We take the ML-estimated volume per atom of Pt3As2 to be 16.64 Å³.

We take the ML-estimated E_g of ReCeO4 to be 1.13 eV.

We take the ML-estimated total thermal conductivity of BiZnCsSe3 to be 0.54 W/(m K).

We take the ML-estimated volume per atom of LaCu0.32Te2Ag0.08 to be 29.3 Å³.

We take the ML-estimated formation enthalpy of S3Ru to be -0.54 eV/atom.

We take the ML-estimated elastic constant C12 of CuLa to be 33.1 GPa.

We take the ML-estimated shear modulus of Cu2Ga0.04Ge0.96Se3 to be 22.3 GPa.

We take the ML-estimated Young modulus of Re3Nd2B6 to be 189 GPa.